# Surrogate-model predictions for real and hypothetical materials (not calculations)

When the monoclinic As4Te4 (001) surface (P2_1/c, monoclinic) is calculated with ML-r²SCAN, the γ_surf is 0.07 J/m².

We ran ML-HSE06 on monoclinic GaIrSe3 (P2/c, monoclinic) and found that its ε_inf is 8.9.

We ran ML-r2SCAN with HSE06 band edges on substitutional Fe on the Zn site (Fe_{Zn}) in monoclinic Li3Zn2SbO6 (C2/m, monoclinic) (remark: further charges may be stable) and found that its charge-state transition level (0/−) referenced to the VBM is 4.61 eV.

We ran ML-r²SCAN on orthorhombic BaTb2O4 (Cmcm, orthorhombic) (for T = 300 K) and found that its isotope-pure lattice thermal conductivity (LTC) is 6.5 W/(m K).

We ran ML-HSE06 on rhombohedral Ac7SbS12 (R-3, rhombohedral) and found that its estimated VBM–CBM gap is 2.75 eV.

We ran ML-r²SCAN on orthorhombic YSc2InSi4Mo4 (Pmmn, orthorhombic) and found that its formation energy from the elements is -0.58 eV/atom.

We ran ML-HSE06 with spin–orbit coupling on the CdSe–CdTe0.25Se0.75 heterointerface on AlSb(001) (remark: this method failed a lab check) and found that its conduction-band offset (CdSe0.75Te0.25 minus CdSe) is 0.10 eV.

When Y3AuGa3 (C2/m) is calculated with ML-r²SCAN, the α_V/3 at 300 K is 11.9 10⁻⁶/K.

We ran ML-r²SCAN on tetragonal Sr2PtSn (P4/mmm, tetragonal) and found that its bulk modulus B_0 is 43.2 GPa.

When the (100) surface of LiCuAl2 (Fm-3m) is calculated with ML-r²SCAN, the γ_surf is 0.83 J/m².

When In0.625Ga0.375As0.6875P0.3125/In0.9375Al0.0625As0.6875Sb0.3125 on GaSb(001) is calculated with ML-HSE06 with spin–orbit coupling (remark: this method failed a lab check), the conduction-band offset (In0.9375Al0.0625As0.6875Sb0.3125 minus In0.625Ga0.375As0.6875P0.3125) is 0.01 eV.

We ran ML-r²SCAN on the neutral Ti vacancy (V_{Ti}) in monoclinic CoTi4S8 (C2/m, monoclinic) (Ti-rich growth conditions) and found that its ΔE_f is 5.10 eV.

When amorphous Mo56Zr44 oxynitride with 22% N is calculated with ML-r2SCAN with HSE06's shift (remark: a learned potential made the glass; this method failed a lab check), the estimated Tauc gap is 3.31 eV.

We ran ML-r²SCAN on the cubic AgCu (331) surface (Fd-3m, cubic) and found that its γ_surf is 1.26 J/m².

When trigonal Lu2Sc4Se9 (P-3c1, trigonal) is calculated with ML-r2SCAN+rVV10, the m_e* is 1.73 m₀.

When a Ta2Si contact to BAs(110) is calculated with ML-r2SCAN with HSE06 band edges (remark: this method failed a lab check), the E_c − E_F at the interface is 1.39 eV.

We ran ML-r²SCAN on SbO2F (Pnna) (at 300 K) and found that its isotope-pure lattice thermal conductivity (LTC) is 9.8 W/(m K).

We ran ML-HSE06 with spin-orbit coupling where it matters, averaged at 300 K, over all directions on rhombohedral MgSc2TiS4O2 (R-3, rhombohedral) and found that its average hole effective mass (HSE06) is 0.59 m₀.

When the interface between Sc0.6Ga0.4O1.5 and Si is calculated with ML-r2SCAN with hybrid band edges (remark: a learned potential made the glass; this method failed a lab check), the conduction-band offset (Sc0.6Ga0.4O1.5 minus Si) is 0.97 eV.

When the W(110)/1L PbI2 contact is calculated with ML-r2SCAN+rVV10, the ideal work of separation (unrelaxed) is 2.02 J/m².

When Ti2Co5Sn3B3P2 (P21/c) is calculated with ML-r2SCAN+rVV10, the rigidity modulus is 79 GPa.

When MoGe2N4 (C2/c) is calculated with ML-r2SCAN+rVV10, the rigidity modulus is 80 GPa.

We ran ML-r²SCAN on amorphous Mo84Ni10Si6 (remark: a learned potential made the glass; the modulus is about 15% above a fully relaxed glass's) and found that its Young modulus is 176 GPa.

When hexagonal La3BeTiS7 (P6_3, hexagonal) is calculated with ML-r²SCAN, the estimated VBM–CBM gap is 0.28 eV.

We ran ML-HSE06 on RbNb3Bi2Br4O11 (C2/m) and found that its estimated VBM–CBM gap is 2.55 eV.

We ran ML-r²SCAN on the tetragonal Zr2MnFe (211) surface (P4/mmm, tetragonal) and found that its γ_surf is 1.71 J/m².

We ran ML-r²SCAN on orthorhombic Zr3AuP (Cmcm, orthorhombic) and found that its estimated VBM–CBM gap is 0.00 eV.

We ran ML-r2SCAN+rVV10 on the monoclinic Sn3Te2Al4 (11-1) surface (Cm, monoclinic) and found that its γ_surf is 0.63 J/m².

We ran ML-r²SCAN on a LaCu2 contact to Ge(110) and found that its energy per unit interface area is -1.07 J/m².

When monoclinic CoGaAl2O6 (P2/c, monoclinic) is calculated with ML-r²SCAN, the ε_inf is 4.53.

When R3m NiS(11-20) on I4/mmm Ba2PbO4(001) is calculated with ML-r2SCAN+rVV10 with HSE06 band edges (remark: this method failed a lab check), the E_c − E_F at the interface is 0.39 eV.

When triclinic (H3O)NbF6 (P-1, triclinic) is calculated with ML-HSE06, the estimated VBM–CBM gap is 7.07 eV.